Rough figures, taken from calculations and perturbed at random

Ge on Si's site next to N on O's site in α-quartz SiO2 was studied in approximate HSE06, where its ε(0/-1) above the valence band maximum equals 3.77 eV. Substitutional Be on the B sublattice paired with C at an As site in zinc-blende BAs was studied in approximate HSE06 (remark: Be_B–C_As(0) may not be converged), where its location of ε(0/-1) above the valence band edge equals 0.62 eV.